Surrogate-model predictions for materials that may not exist.

When a-Ga2O3–La2O3 (86 mol% Ga2O3, 14 mol% La2O3) is calculated with ML-r2SCAN (remark: a learned potential made the glass), the energy of formation is -2.45 eV atom⁻¹.

When the interface between Ti2Pd and Si(110) is calculated with ML-r²SCAN with HSE06 band edges (remark: this method failed a lab check), the n-type Schottky barrier height is 0.35 eV.

We ran ML-HSE06 on a (001) slab of Be2Sb2O2Te3 (C2/m, #12) (from the bulk band edges) and found that its valence band maximum below the vacuum level is 4.64 eV.

We ran ML-HSE06 on a (101) slab of RbLiZnH4 (P21/m, #11) (from the bulk band edges) and found that its valence band maximum below the vacuum level is 5.67 eV.

We ran ML-r²SCAN+rVV10 with HSE06 band edges on Zn(0001)/Bi2Te3 monolayer (remark: this method failed a lab check) and found that its n-type Schottky barrier height is -0.67 eV.

We ran ML-r²SCANh on KAgMo4O13 (P-1) and found that its predicted bandgap is 2.89 eV.

When V_Se in CdZnSiSe4 (I-4, #82) is calculated with ML-r²SCAN with HSE06 band edges (remark: further charges may be stable), the (0/−) charge transition level above the VBM is 2.27 eV.

We ran ML-r²SCAN+rVV10 on a (001) slab of Sr5P4 (Pnma, #62) (from the bulk band edges) and found that its valence band maximum below the vacuum level is 2.33 eV.